Estimated by a model fitted to DFT

Calculations on the Be_Ga–Fe_Ga pair in zinc-blende gallium phosphide (F-43m, no. 216) with surrogate DFT-HSE06 (remark: shallow levels aren't counted) yield a transition level above valence band (-1/-2) of 1.23 eV.

Calculations on O-vacancy-assisted migration of O-site Se in θ-alumina (-2 charge state) with surrogate DFT-HSE06 yield a migration barrier of 4.71 eV.

With ML-DFT-HSE06, we obtain for the Se_O–Y_La pair in A-lanthanum oxide a binding energy (positive if they attract) (Se_O(0) + Y_La(0) → Se_O–Y_La(0)) of 0.36 eV.

With ML-DFT-HSE06, we obtain for Nb on C's site next to Si on C's site in 4H-SiC (P63mc) a binding energy (positive if they attract) (Nb_C(+1) + Si_C(0) → Nb_C–Si_C(+1)) of 0.12 eV.

Calculations on Se_i diffusion in bixbyite scandium oxide (+2 charge state) with ML-predicted DFT-HSE06 yield a migration barrier of 1.75 eV.

Calculations on B on Al's site next to a vacancy of Al in zinc-blende AlAs (F-43m) with surrogate DFT-HSE06 yield a binding energy (positive if they attract) (B_Al(0) + v_Al(-1) → B_Al–v_Al(-1)) of 0.14 eV.

With ML-DFT-HSE06, we obtain for the V_Zn–Cu_i pair in sphalerite (zinc sulfide) a binding energy (positive if they attract) (between neutral defects) of 4.3 eV.

With estimated DFT-r2SCAN, we obtain for B_i diffusion in rutile germanium dioxide (+1 charge state) a migration barrier of 1.5 eV.

Calculations on the Ca_In–Ca_Zn pair in IGZO (InGaZnO4) (P2/m, no. 10) (chemically ordered alloy) with ML-DFT-HSE06 (remark: shallow levels aren't counted) yield a transition level above valence band (0/-1) of 0.54 eV.

With ML-estimated DFT-HSE06, we obtain for the P_Hf–Zn_Hf pair in hafnium silicate (HfSiO4) (I4_1/amd, no. 141) a binding energy (positive if they attract) (Fermi level at the valence band's top) of 0.27 eV.

With ML-estimated DFT-HSE06, we obtain for the Li_In–H_i pair in bixbyite indium oxide (Ia-3, no. 206) (remark: shallow levels aren't counted) a transition level above valence band (+2/+1) of 0.21 eV.

Calculations on the Cd_Ga–Zn_Ga pair in wurtzite gallium nitride (P6_3mc, no. 186) with ML-predicted DFT-HSE06 (remark: shallow levels aren't counted) yield a transition level above valence band (-1/-2) of 1.23 eV.

Calculations on the Pd_C–Be_i pair in diamond (carbon) with ML-DFT-HSE06 (remark: shallow levels aren't counted) yield a transition level above valence band (0/-1) of 3.61 eV.

Calculations on C on N's site next to Mg on Si's site in Si2N2O (Cmc21) with ML-DFT-HSE06 yield a binding energy (positive if they attract) (C_N(+1) + Mg_Si(+1) → C_N–Mg_Si(+2)) of 2.33 eV.

With estimated DFT-HSE06, we obtain for Sn on Zn's site next to Ta on Zn's site in wurtzite ZnO (P63mc) a binding energy (positive if they attract) (between neutral defects) of 0.22 eV.

Calculations on interstitial Cl next to interstitial vanadium (V, which isn't a vacancy) in monoclinic ZrO2 (P21/c) with surrogate DFT-HSE06 (remark: shallow levels aren't counted) yield a transition level above valence band (-1/-2) of 4.94 eV.

With ML-DFT-r2SCAN, we obtain for Si-vacancy-assisted migration of Si-site Zr in diamond-cubic silicon (neutral) a migration barrier of 1.93 eV.

Calculations on O migration by the vacancy mechanism in GaAs (F-43m) (zinc-blende, on As's site, paired with a vacancy of As, charge 0) with ML-estimated DFT-r2SCAN yield a migration barrier of 2.49 eV.

With ML-predicted DFT-HSE06, we obtain for the Y_La–V_O pair in rhombohedral lanthanum aluminate (R-3c, no. 167) (remark: shallow levels aren't counted) a transition level above valence band (+2/+1) of 3.61 eV.

Calculations on Co-vacancy-assisted migration of Co-site Hf in hcp cobalt with ML-DFT-r2SCAN yield a migration barrier of 1.04 eV.

Calculations on the Ba_Si–V_N pair in β-silicon nitride (P6_3/m, no. 176) with ML-DFT-HSE06 (remark: shallow levels aren't counted) yield a transition level above valence band (+1/-1) of 1.78 eV.

Calculations on the Cr_i–F_i pair in cubic indium phosphide (F-43m, no. 216) with ML-DFT-HSE06 (remark: shallow levels aren't counted) yield a transition level above valence band (+1/0) of 0.75 eV.

With ML-estimated DFT-HSE06, we obtain for the Cd_Be–Zr_Be pair in bromellite (beryllium oxide) a binding energy (positive if they attract) (Cd_Be(-2) + Zr_Be(-2) → Cd_Be–Zr_Be(-4)) of 0.31 eV.

Calculations on B_i diffusion in rock-salt zirconium nitride with ML-estimated DFT-r2SCAN yield a migration barrier of 1.68 eV.

With ML-DFT-HSE06, we obtain for interstitial Ce next to interstitial Cu in ceria (CeO2) (Fm-3m) (remark: shallow levels aren't counted) a transition level below conduction band (+5/+4) of 2.27 eV.

Calculations on the F_i–K_i pair in zirconium silicate (ZrSiO4) (I4_1/amd, no. 141) with ML-DFT-HSE06 (remark: shallow levels aren't counted) yield a transition level above valence band (+1/0) of 1.1 eV.

With ML-predicted DFT-HSE06, we obtain for the Ni_i–Ni_i pair in boron nitride (BN) (F-43m, no. 216) a binding energy (positive if they attract) (between neutral defects) of 1.03 eV.

With ML-estimated DFT-HSE06, we obtain for the C_Te–Ti_Cd pair in zinc-blende cadmium telluride (F-43m, no. 216) (remark: shallow levels aren't counted) a transition level below conduction band (-1/-2) of 0.04 eV.

With ML-predicted DFT-HSE06, we obtain for the Al_Sn–Sc_Sn pair in alpha-tin monoxide (P4/nmm, no. 129) a binding energy (positive if they attract) (Al_Sn(-1) + Sc_Sn(-1) → Al_Sn–Sc_Sn(-2)) of -0.16 eV.

Calculations on the Cl_O–Ni_Ga pair in β-gallium oxide with ML-estimated DFT-HSE06 yield a binding energy (positive if they attract) (Cl_O(+1) + Ni_Ga(0) → Cl_O–Ni_Ga(+1)) of 0.36 eV.

Calculations on Ba on Mo's site next to P on S's site in 2H-MoS2 (P63/mmc) with estimated DFT-HSE06 yield a binding energy (positive if they attract) (Ba_Mo(0) + P_S(-1) → Ba_Mo–P_S(-1)) of 0.7 eV.

Calculations on F on Sb's site next to Sn on Ga's site in zinc-blende GaSb (F-43m) with ML-predicted DFT-HSE06 (remark: shallow levels aren't counted) yield a transition level above valence band (+1/-1) of 0.42 eV.